Approximate values: calculated results with some random noise added.

The table lists the approximate DFT-HSE06 E_b for neutral defects (positive = bound) for the Mg-In pair (Mg_Ga–In_Ga) in monoclinic Ga2O3 as -0.2 eV.
Turning to Cl on O's site next to a vacancy of O in Cu2O (Pn-3m), the approximate DFT-HSE06 E_b for neutral defects (positive = bound) amounts to about 0.62 eV.
The approximate DFT-HSE06 result for the E_b for neutral defects (positive = bound) of the Cr-Al pair (Cr_i–Al_Si) in Si-I is about 1.82 eV.
What does approximate DFT-HSE06 give for the E_b for neutral defects (positive = bound) of Si on Hf's site next to a vacancy of O in HfO2 (Pca21)? about 0.87 eV.
We report the approximate DFT-HSE06 E_b for neutral defects (positive = bound) for the H-Ga pair (H_i–Ga_Cd) in zinc-blende CdTe (F-43m, No. 216) as 1.0 eV.
With the approximate DFT-HSE06 functional, the E_b for neutral defects (positive = bound) for the Si-Ge pair (Si_Zr–Ge_Zr) in monoclinic ZrO2 (P2_1/c, No. 14) works out to about 0.41 eV.
Density functional theory with approximate DFT-HSE06 puts the E_b for neutral defects (positive = bound) for the Sn-C pair (Sn_Ge–C_Si) in zinc-blende Si0.5Ge0.5 (ordered mixed crystal) (remark: C_Si–Sn_Ge(0) can rearrange into a lower defect; C_Si(0) can rearrange into a lower defect; Sn_Ge(0) can rearrange into a lower defect) at about 0.3 eV.
For the H-Ca pair (H_i–Ca_Ga) in beta-Ga2O3 (C2/m, No. 12), the E_b for neutral defects (positive = bound) at the approximate DFT-HSE06 level of theory is 4.02 eV.
If you need the E_b for neutral defects (positive = bound) for the vacancy-Mg pair (V_In–Mg_Zn) in monoclinic ZnGaInO4 (P2/m, No. 10, ordered mixed crystal) (remark: the host may rearrange around Mg_Zn–v_In(0); Mg_Zn–v_In can rearrange into a lower defect; the host may rearrange around v_In(0)), approximate DFT-HSE06 gives about -0.5 eV.
